| crystal | symmetry | system | method | remark | result |
|---|---|---|---|---|---|
| crystalline Rh gate on a-ZrO2, interfacial oxygen 4.5 nm⁻² | - | - | ML-DFT (r2SCAN) | a learned potential made the glass | work of separation W_sep without relaxation 1.85 J/m² |
| Sc2TeI2 | R-3m | - | ML-hybrid DFT (HSE06) | - | predicted energy gap 0.00 eV |
| Ba4PbF10 | I4/mmm | - | ML-DFT (r2SCAN) | - | static dielectric constant ε0 11.4 |
| junction between In0.125Al0.0625Ga0.8125As and Zn0.6875Cd0.3125S0.3125Se0.6875 (substrate: In0.25Ga0.75As(001)) | - | - | ML-HSE06+SOC | this method failed a lab check | CBM of Zn0.6875Cd0.3125S0.3125Se0.6875 relative to In0.125Al0.0625Ga0.8125As 0.05 eV |
| amorphous 65.8TiO2·18.1Ta2O5·16.1La2O3 | - | - | ML-r2SCAN with HSE06's shift | a learned potential made the glass; this method failed a lab check | predicted Tauc gap 4.33 eV |
| cubic ZrRh3 (111) deposited on orthorhombic CsS (010) | - | - | ML-r2SCAN+rVV10 | this method failed a lab check | ideal work of separation 1.59 J/m² |
| LaGa4Co2B4C | P-3m1 | - | ML-DFT (r2SCAN) | - | intrinsic resistivity at 300 K 32.1 micro-ohm cm |
| Li3CoMnO5 | C2/m | - | ML-r2SCAN+U | - | CBM effective mass 3.3 mₑ |
| interface between a-Zr0.8P0.2O1.9 and GaN | - | - | ML-r2SCAN with hybrid band edges | a learned potential made the glass; this method failed a lab check | conduction band offset (Zr0.8P0.2O1.9 relative to GaN) 1.84 eV |
| Pd | - | dilute Ga dopant | ML-DFT (r2SCAN) | - | dissolution energy from the elemental solute -2.02 eV |
| monolayer SnO on W(110) | - | - | ML-r2SCAN+rVV10 | - | ideal work of separation (unrelaxed) 1.87 J/m² |
| thortveitite-type In2Si2O7 | - | substitutional fluorine on the oxygen site, in the growth that favours it most | ML-r2SCAN with HSE06 band edges | further charges may be stable | midgap formation energy -0.43 eV |
| NaTh4Se10S3 | Cmcm | - | ML-hybrid DFT (HSE06) | - | predicted energy gap 0.00 eV |
| (11-4)-oriented Ca2YAu6 surface | C2/m | - | ML-DFT (r2SCAN) | - | work function Φ 3.55 eV |
| La2InZn5 | Cmcm | In–Zn antisite pair, charge: 0 | ML-DFT (r2SCAN) | - | energy required to interchange two atoms on nearby lattice sites 0.10 eV |
| a-Zr15Ag13S72 | - | - | ML-r2SCAN+rVV10 | a learned potential made the glass | formation energy per atom (E_form) -0.47 eV atom⁻¹ |